Machine-learning estimates, not calculations

cubic indium monotelluride (100)/orthorhombic Sr3P4(100) was studied in surrogate r²SCAN+rVV10 (remark: this method failed a lab check: work of separation), where its work of separation equals 0.9 J m⁻². hexagonal Zr2InN(10-10)/rhombohedral RbNdO2(0001) was studied in surrogate r²SCAN+rVV10 (remark: this method failed a lab check: work of separation), where its work of separation equals 0.4 J m⁻². orthorhombic AuSn4(010)/orthorhombic germanium monosulfide (100) was studied in surrogate r²SCAN+rVV10 (remark: this method failed a lab check: work of separation), where its work of separation equals 0.4 J m⁻². C2/m TiO(20-1) on I41/amd Mo2N(001) was studied in surrogate r²SCAN+rVV10, where its work of separation equals 4 J m⁻². F-43m GaAs(100) on Pnma CaSnO3(010) was studied in surrogate r²SCAN+rVV10, where its work of separation equals 1.6 J m⁻². Within surrogate r²SCAN+rVV10, cubic ScPt(110)/hexagonal Hf5Si3(10-10) is found to have a work of separation of 3.6 J m⁻². cubic nickel monoaluminide (110)/rhombohedral RbTbS2(10-14) was studied in surrogate r²SCAN+rVV10 (remark: this method failed a lab check: work of separation), where its work of separation equals 0.9 J m⁻². Within surrogate r²SCAN+rVV10, hexagonal Sc5Si3(10-10)/orthorhombic potassium niobate (010) (remark: this method failed a lab check: work of separation) is found to have a work of separation of 2.3 J m⁻². Within surrogate r²SCAN+rVV10, tetragonal magnesium fluoride (100)/tetragonal tin dioxide (100) is found to have a work of separation of 0.7 J m⁻². hexagonal technetium(10-11)/tetragonal tungsten disilicide (101) was studied in surrogate r²SCAN+rVV10, where its work of separation equals 4.8 J m⁻². orthorhombic ruthenium diboride (100)/tetragonal Ba2ZnN2(101) was studied in surrogate r²SCAN+rVV10 (remark: this method failed a lab check: work of separation), where its work of separation equals 0.9 J m⁻². Within surrogate r²SCAN+rVV10, Pnma ZrGe(001) on R-3c Cr2O3(01-12) (remark: this method failed a lab check: work of separation) is found to have a work of separation of 1.6 J m⁻².